Machine-learning estimates, not calculations

When Ni migration by the interstitial mechanism in LiTaO3 (R3c) (rhombohedral, charge +3) is calculated with surrogate DFT-HSE06, the migration barrier is 2.09 eV.
When a pair made of C-site S and C-site Re in 3C-SiC (F-43m) is calculated with surrogate DFT-HSE06, the pair binding energy (Fermi energy at the conduction band edge, positive means attraction) is 0.36 eV.
We ran surrogate DFT-HSE06 on a pair made of Cl in an interstitial position and Ga-site In in wurtzite GaN and found that its pair binding energy ((In_Ga-Cl_i)^{×} formed from In_Ga^{×} + Cl_i^{×}, positive means attraction) is 0.13 eV.
When a pair made of Be-site Ge and O-site C in bromellite (BeO) is calculated with ML-DFT-HSE06, the pair binding energy ((C_O-Ge_Be)^{•••••} formed from C_O^{•••} + Ge_Be^{••}, positive means attraction) is -2.46 eV.
When a pair made of Ga-site Ti and Ga-site P in beta-Ga2O3 (C2/m) is calculated with ML-estimated DFT-HSE06, the pair binding energy (Fermi level at the host's own trapped hole's level, positive means attraction) is -0.5 eV.
We ran ML-DFT-HSE06 on a pair made of Ga-site Be and Zn-site Al in ZnGaInO4 (P2/m) (atomically ordered alloy) and found that its pair binding energy ((Al_Zn-Be_Ga)^{•} formed from Al_Zn^{•} + Be_Ga^{×}, positive means attraction) is 0.06 eV.
When a pair made of a missing In atom and In-site Ca in zinc-blende InP (F-43m) is calculated with ML-estimated DFT-HSE06 (remark: shallow levels aren't counted), the (0/−) defect level above the top of the valence band is 0.89 eV.
We ran ML-predicted DFT-HSE06 on Cu on Hf's site next to interstitial Cu in monoclinic HfO2 (P21/c) (remark: shallow levels aren't counted) and found that its (0/−) defect level above the top of the valence band is 2.66 eV.
We ran surrogate DFT-HSE06 on a pair made of Al-site Si and O-site C in rhombohedral AlLaO3 (R-3c) and found that its pair binding energy (Fermi energy at mid-gap, positive means attraction) is 0.55 eV.
When Ti-vacancy-assisted migration of Ti-site Au in rock-salt TiC is calculated with estimated DFT-r2SCAN, the migration barrier is 5.13 eV.
We ran surrogate DFT-HSE06 on a pair made of H in an interstitial position and B-site Zn in c-BAs (remark: shallow levels aren't counted) and found that its (0/2−) defect level above the top of the valence band is 1.59 eV.
When a pair made of Ga-site W and As-site Br in zinc-blende GaAs (F-43m) is calculated with ML-DFT-HSE06 (remark: shallow levels aren't counted), the (2+/+) defect level below the bottom of the conduction band is 0.74 eV.
When a pair made of N-site I and Al-site Ge in w-AlN is calculated with surrogate DFT-HSE06, the pair binding energy (Fermi energy at the valence band edge, positive means attraction) is -1.26 eV.
When Sb diffusing interstitially in zircon-type ZrSiO4 (neutral charge state) is calculated with estimated DFT-HSE06, the migration barrier is 0.47 eV.
When a pair made of a substitutional Sn impurity and a substitutional O impurity in diamond-cubic Ge is calculated with surrogate DFT-HSE06, the pair binding energy (neutral defects, positive means attraction) is 0.65 eV.
When a pair made of C in an interstitial position and Be in an interstitial position in ZrHfO4 (Pc) (atomically ordered alloy) is calculated with ML-estimated DFT-HSE06 (remark: shallow levels aren't counted), the (6+/2+) defect level below the bottom of the conduction band is 2.88 eV.
When a pair made of a missing Si atom and Si-site Y in β-Si3N4 is calculated with surrogate DFT-HSE06, the pair binding energy ((Y_Si-v_Si)^{×} formed from Y_Si^{×} + v_Si^{×}, positive means attraction) is 2.53 eV.
We ran estimated DFT-HSE06 on a pair made of Al-site Mg and Al-site K in θ-Al2O3 (remark: shallow levels aren't counted) and found that its (+/0) defect level below the bottom of the conduction band is 5.77 eV.
We ran ML-estimated DFT-HSE06 on a pair made of Ga-site Sr and In-site Al in CuAu-I ordered GaInAs2 (P-4m2) (atomically ordered alloy) and found that its pair binding energy ((Al_In-Sr_Ga)^{×} formed from Al_In^{×} + Sr_Ga^{×}, positive means attraction) is 0.26 eV.
We ran ML-estimated DFT-r2SCAN on As diffusing interstitially in rutile GeO2 (3+ charge state) and found that its migration barrier is 1.81 eV.
We ran ML-DFT-HSE06 on a pair made of a substitutional Sb impurity and a substitutional Be impurity in Si-I and found that its pair binding energy (Fermi energy at the valence band edge, positive means attraction) is 1.14 eV.
When a pair made of a substitutional Sc impurity and a substitutional Ga impurity in diamond (C) is calculated with estimated DFT-HSE06 (remark: shallow levels aren't counted), the (0/−) defect level above the top of the valence band is 3.59 eV.
When a pair made of Zn-site Sr and Zn-site C in B4 ZnO is calculated with estimated DFT-HSE06, the pair binding energy (Fermi energy at mid-gap, positive means attraction) is 0.6 eV.
We ran ML-predicted DFT-HSE06 on B on W's site next to Hf on W's site in 2H-WSe2 (P63/mmc) (remark: shallow levels aren't counted) and found that its (0/−) defect level below the bottom of the conduction band is 1.18 eV.